Values estimated by a neural network for possibly hypothetical materials (not first-principles results)

[ML-r²SCAN] La3YGa2Cu6Sn8 (P-4m2): intraband plasma frequency = 3.24 eV
[ML-r²SCAN] SrCaRh₂Ge₂ (P4mm): intraband plasma frequency = 3.21 eV
[ML-r2SCAN, from the Fermi surface] TmFe₆Al₆ (Immm): average unscreened plasma frequency = 3.19 eV
[ML-r²SCAN] Zr₈Co₂Ni (C2/m): intraband plasma frequency = 2.25 eV
[ML-r²SCAN] HfTi₅Al₃ (P6₃/mcm): intraband plasma frequency = 2.46 eV
[ML-r²SCAN] Zr₃Zn₂AgRu₄ (P-3m1): intraband plasma frequency = 3.39 eV
[ML-r²SCAN] TiAl₂ (P-43m): intraband plasma frequency = 2.42 eV
[ML-r²SCAN] NbMnRuZn (F-43m): intraband plasma frequency = 3.45 eV
[ML-r²SCAN] BiZnGa₄ (P6/mmm): intraband plasma frequency = 8.23 eV
[ML-r²SCAN] Ba₂MgCu₂ (Immm): intraband plasma frequency = 3.37 eV
[ML-r2SCAN+rVV10] Be₃Sb₂P₄ (R-3m): intraband plasma frequency = 2.50 eV
[ML-r²SCAN] BaTiAu2In (I-4m2): intraband plasma frequency = 2.53 eV
[ML-r²SCAN] Ti2RhIr (P4/mmm): intraband plasma frequency = 5.31 eV
[ML-r²SCAN] MgHf₄Ir₅ (P4/mmm): intraband plasma frequency = 5.10 eV
[ML-r²SCAN] Ba₅Sr₃AlIn₂Au₄ (I4/mmm): intraband plasma frequency = 2.37 eV
[ML-r²SCAN] YAg2In (C2): intraband plasma frequency = 3.84 eV
[ML-r²SCAN] ScAg5Au6 (Immm): intraband plasma frequency = 5.32 eV
[ML-r²SCAN] Ti₃₅Ge₁₄As₁₇P (Cmc2₁): intraband plasma frequency = 1.81 eV
[ML-r²SCAN] Y₂ScMg₈ (C2/m): intraband plasma frequency = 3.19 eV
[ML-r²SCAN] ScVRuRh (F-43m): intraband plasma frequency = 3.21 eV
[ML-r²SCAN] NaNiSb₂Al₄ (Cmm2): ħω_p (r²SCAN) = 3.39 eV
[ML-r2SCAN+rVV10, from the Fermi surface] InAsPAu (Pnma): average unscreened plasma frequency = 2.56 eV
[ML-r²SCAN] BaPd2ZnAl (I-4m2): intraband plasma frequency = 5.05 eV
[ML-r²SCAN] Ca₈Ge₃SbP₄Pt₈ (Pmc2₁): intraband plasma frequency = 2.64 eV